Surrogate-model predictions

Compound  Functional  Ideal work of separation (W_sep) [J/m²]
PdAs2(100) on a NbO(100) substrate  ML-r2SCAN+rVV10  3.12